| compound | method | remark | electron barrier [eV] |
|---|---|---|---|
| I4/mmm Y2BiO2 (001) on top of F-43m indium antimonide (110) | ML-r2SCAN+rVV10 with HSE06 band edges | this method failed a lab check | -0.17 |
| Im-3m potassium (111) on top of R-3m GST124 (0001) | ML-r2SCAN+rVV10 with HSE06 band edges | this method failed a lab check | -0.33 |
| Pm-3m PrMg (110) on top of I4/m digallium pentatelluride (121) | ML-r2SCAN+rVV10 with HSE06 band edges | this method failed a lab check; 4f levels left out | 0.55 |
| P4/mmm PdHg(101) on F-43m GaN(110) | ML-r2SCAN+rVV10 with HSE06 band edges | this method failed a lab check | 1.24 |
| Cmcm zirconium disilicide (010) on top of Cm AlGa3N4 (010) [wurtzite (11-20)] | ML-r2SCAN+rVV10 with HSE06 band edges | this method failed a lab check | 1.10 |
| Fm-3m ThSe(100) on P63mc ZnS(10-10) [4H polytype] | ML-r2SCAN+rVV10 with HSE06 band edges | this method failed a lab check | 0.78 |
| Pmmn Cu3Al (100) on top of I4/mcm potassium azide (100) | ML-r2SCAN+rVV10 with HSE06 band edges | this method failed a lab check | 2.61 |
| Pbcn dimolybdenum carbide (101) on top of Pn-3m SiC2N4 (100) | ML-r2SCAN+rVV10 with HSE06 band edges | this method failed a lab check | 3.14 |